{"formula": "junction between In₀.₁₂₅Al₀.₆₂₅Ga₀.₂₅As and AlAs on a (110) GaAs substrate", "xc": "ML-HSE06 + SOC", "remark": "this method failed a lab check", "valence band discontinuity ΔEv (positive if higher in In₀.₁₂₅Al₀.₆₂₅Ga₀.₂₅As) [eV]": 0.29}
{"formula": "Si0.96875Ge0.03125/Si0.6875Ge0.3125 on Si0.5Ge0.5(001)", "xc": "ML-HSE06 + SOC", "remark": "this method failed a lab check", "valence band discontinuity ΔEv (positive if higher in Si₀.₉₆₈₇₅Ge₀.₀₃₁₂₅) [eV]": -0.13}
{"formula": "junction between Mg₀.₆₂₅Cd₀.₃₇₅Te and CdTe on a (001) CdTe substrate", "xc": "ML-HSE06 + SOC", "remark": "this method failed a lab check", "valence band discontinuity ΔEv (positive if higher in Cd₀.₃₇₅Mg₀.₆₂₅Te) [eV]": -0.39}
{"formula": "In0.375Ga0.625As0.4375P0.5625/InAs on GaAs(110)", "xc": "ML-HSE06 + SOC", "remark": "this method failed a lab check", "valence band discontinuity ΔEv (positive if higher in In₀.₃₇₅Ga₀.₆₂₅As₀.₄₃₇₅P₀.₅₆₂₅) [eV]": -0.60}